Learned estimates of DFT results for possibly hypothetical materials (not simulated directly):

ML-r²SCAN gives Cd3Al7B12 in P31m a plasma frequency ω_p of 5.3 eV.